Co₂GeO₄ (Imma) was studied in ML-HSE06 hybrid DFT, where its ε_∞ equals 4.11.
amorphous Si45Al42Sc13 oxide was studied in ML-r2SCAN meta-GGA (remark: a learned potential made the glass), where its ΔE_form equals -3.08 eV/atom.